Machine-learning estimates, not calculations

A complex of H substituting for Si and a K atom at an interstitial site in 4H-SiC was studied in ML-HSE06, where its complex binding energy for total charge 0 equals 1.68 eV.

Within estimated HSE06, the La_Hf substitutional defect directly beside an interstitial Cr atom in monoclinic HfO2 (remark: shallow levels aren't counted) is found to have a thermodynamic +1/0 level above the valence band of 3.02 eV.

C on Ga's site next to Re on Ga's site in wurtzite GaN [P63mc] was studied in ML-estimated HSE06, where its complex binding energy, C_Ga(+1) + Re_Ga(+2) → C_Ga–Re_Ga(+3) equals 0.07 eV.